ML estimates for possibly hypothetical materials (not first-principles results)

With ML-r2SCAN+rVV10 with HSE06 band edges, we obtain for PbI2 monolayer in contact with Pd(110) (remark: this method failed a lab check) an n-type Schottky barrier height of 0.88 eV.
With ML-r2SCAN+rVV10 with HSE06 band edges, we obtain for InSe monolayer in contact with Fe(110) (remark: this method failed a lab check) an n-type Schottky barrier height of 0.65 eV.